# Values estimated by a neural network for possibly hypothetical materials

compound; space group; case; theory; ionization energy [eV]
SrSb₂Te₄ (001) surface; P2₁/m; -; ML-r²SCAN; 4.92
gadolinia (110) surface; Iba2; -; ML-r2SCAN+rVV10; 4.95
Ga₂GeO₅ (001) surface; P2₁/c; -; ML-r²SCAN; 8.09
ScSeF; P-6m2; (11-20) surface; ML-r²SCAN; 5.71
Mo₂WMgSe₆ (130) surface; Cmcm; -; ML-r2SCAN+rVV10; 4.88
phosphoric acid (230) surface; Pmn2₁; -; ML-r2SCAN+rVV10; 8.25
Rb4P2O7; P63/mmc; (10-16) surface; ML-r²SCAN; 4.01
W₄Hf₃N₁₂ (111) surface; P4/nbm; -; ML-r²SCAN; 5.43
PbSn₂Y₃F₁₅ (100) surface; P2₁3; -; ML-r2SCAN+rVV10; 6.98
MoCa₃O₆ (111) surface; P2₁/c; -; ML-r²SCAN; 5.63
VTaO₅ (100) surface; P4/n; -; ML-r²SCAN; 8.31
CsBeCrSe3; Cmcm; (010) surface; ML-r2SCAN+rVV10; 2.06
NpCa₃N₄ (101) surface; I4/mmm; -; ML-r²SCAN; 2.57
sodium ditelluride (041) surface; Pbam; -; ML-r²SCAN; 4.13
K2SiO3; Cmcm; (021) surface; ML-r²SCAN; 3.70
Pt₂MgMnO₆ (021) surface; Cmmm; -; ML-r2SCAN+U; 5.64